Predictions of a model fitted to DFT (not simulated directly):

Compound; Space group; Theory; Crystal density [g/cm^3]
La5TaIn4; P4/mmm; ML-DFT-r2SCAN; 7.37
Sc2Si3MoN7; P2/c; ML-DFT-r2SCAN; 4.29
V2Te3Mo6Se12F; P1; ML-r2SCAN+rVV10; 6.58
YGe3N5; P213; ML-DFT-r2SCAN; 5.32
Rb2MgO2; Ibam; ML-r2SCAN+rVV10; 4.02
Y5ZrMg4; P4/mmm; ML-DFT-r2SCAN; 3.81
Ba4DyNbO8; Cmmm; ML-r2SCAN+U; 6.45
Sb3O7(OCs); P21/m; ML-r2SCAN+rVV10; 5.66
La4Zn20Ru9; P21; ML-DFT-r2SCAN; 8.62
Mn2NiPdSe6; R3; ML-DFT-r2SCAN; 6.28
YNaZrS4; Imma; ML-DFT-r2SCAN; 3.21
Cr2SnS4; Fd-3m; ML-DFT-r2SCAN; 4.04
Mg3Pd2Bi2; Immm; ML-r2SCAN+rVV10; 7.74
SrO3; P-421m; ML-r2SCANh; 4.34
Mo3Te2O7Br10; P-1; ML-r2SCAN+rVV10; 4.49
tripotassium orthovanadate (K3VO4); R3c; ML-DFT-r2SCAN; 2.59